Values estimated by a neural network for materials that may not exist (not first-principles results):

ML-DFT-r2SCAN run on Ti10Sn2GeRu2 [R-3m, rhombohedral] finished: formation energy = -0.41 eV per atom
ML-r²SCAN+rVV10 with HSE06 band edges run on rhombohedral RbLuS2(10-11) on a cubic Cs2TeCl6(111) substrate finished: valence offset (film less substrate) = 1.51 eV
ML-DFT-r2SCAN run on ScAlVGaRh4 [P-43m, cubic] finished: formation energy = -0.84 eV per atom
ML-r²SCAN with HSE06 band edges run on Sr3MgPtO6 [R-3c, rhombohedral], C at the O position (remark: further charges may be stable) finished: transition level above valence band (0/-1) = 2.63 eV
ML-DFT-r2SCAN run on SrLaON [Pca2_1, orthorhombic] finished: estimated band gap = 1.58 eV
ML-r²SCAN+rVV10 with HSE06 band edges run on germanium disulfide [P6_3mc, hexagonal], S monovacancy, in the growth that favours it most (remark: further charges may be stable) finished: formation energy with Fermi level in mid gap = 0.70 eV
ML-HSE06 + spin-orbit coupling run on AlxGa1−xN (x = 0.1875)/In0.125Al0.8125Ga0.0625N heterojunction on a (0001) GaN substrate (remark: this method failed a lab check) finished: hole barrier from the first layer into the second = 0.26 eV
ML-DFT-r2SCAN run on Y6PtIn2S3 [C2/m, monoclinic] finished: shear modulus = 38.0 GPa
ML-PBEsol+U run on LaWO4 [C2/c, monoclinic] (remark: without LO-TO splitting) finished: highest zone-center phonon = 804 cm⁻¹
ML-DFT-r2SCAN run on SrYAu2Ga2 [P-3m1, trigonal], Sr/Ga site exchange, charge: 0 finished: energy to exchange two nearby atoms = 2.81 eV
ML-r²SCAN with HSE06 band edges run on HfPt3/AlN(10-10) Schottky junction (remark: this method failed a lab check) finished: electron barrier = 2.96 eV
ML-r²SCAN+rVV10 run on monolayer MoSSe (Se side down) on NbN(100) finished: unrelaxed work of separation = 0.95 J/m²
ML-DFT-r2SCAN run on Ca7Sc2O10 [Cmcm, orthorhombic] finished: static dielectric constant = 15.7
ML-DFT-HSE06 run on a-La0.46Si0.29Ti0.14Y0.11O1.025N0.46 (remark: a learned potential made the glass) finished: estimated gap with tail states = 3.69 eV
ML-DFT-r2SCAN run on crystalline VWN2–a-HfO2 interface (remark: a learned potential made the glass) finished: unrelaxed work of separation = 2.26 J/m²
ML-DFT-r2SCAN run on FeNi8Si2 [Immm, orthorhombic], (010) facet finished: adsorption energy of H by r2SCAN = -0.76 eV